Estimates, from a fitted model

Table. ML-estimated formation enthalpy [eV atom⁻¹].
ErTl3Si3Pt3: -0.53
SrS2H2: -1.1
BrClCu: -0.61
LiF4: -1.2
Eu2Si2O7 (europium disilicate): -3.4
CuO6 [Pnma]: -0.06
Ca7GeO12: -2.7
Ti5Cd3 [P63/mcm]: -0.09
Ca5Ge2N6: -1.0
Y0.97Al0.03H2.9: -0.61
Cs4CdBr6: -1.9
MoCoNi2O6: -1.6
Tl2NaYI6: -1.2
Ba3ScVBr6O22: -1.1
Cd4Li17: -0.11
HSe: -0.03
ZnH2 (zinc hydride): 0.04
SrH2SO5: -2.0
BeNi2Cd: -0.19
Lu2Sm2Ce2O9: -3.8
Dy1.76Nd0.24O3: -3.9
ClH2KO3: -0.74
YbSi: -0.73
HfBr2 (hafnium dibromide): -1.4
Zn0.93Cu0.07O: -1.7
Zr2Rb5F13: -3.6
Zn2LaK4Cl11: -2.1
La0.99Gd0.01H1.9: -0.72
NaErF4 (sodium erbium fluoride): -4.0
TaSe: -0.67
AgLu: -0.28
AsCo3O6: -1.4